# Properties predicted by machine learning for real and hypothetical materials

Crystal; Space group; System; Theory; Remark; Result
Ca9K2Ni6P24Ru18; P4mm, tetragonal; -; ML-DFT (r2SCAN); -; R at λ = 650 nm 44 %
AlAuGaMn2Pt; P2/m, monoclinic; -; ML-DFT (r2SCAN); -; energy of the lowest plasmon mode 15 eV
YCrB14; Imma; -; ML-DFT (r2SCAN); -; interband ε2 at 0.75 eV 14
amorphous Al56B32Sr12 oxide; -; -; ML-r²SCAN+rVV10; a learned potential made the glass; average cation coordination number 4.3
Li5Nd3AlPPtS8; P-1; -; ML-r²SCAN and HSE06; -; lattice contribution to the permittivity ε_latt 10
Sr2In3Cu2Sn4; P1; -; ML-DFT (r2SCAN); -; elastic stiffness constant C13 34 GPa
MgTiFe2Bi2; I-42d; at 300 K; ML-DFT (r2SCAN); -; upper cut-off frequency enclosing 50% of the integrated spectral thermal conductivity κ(ω) 40 cm^-1
CuMn4GaS8; F-43m; -; ML-DFT (r2SCAN); -; abs((N_↑ − N_↓)/(N_↑ + N_↓)) at EF 99 %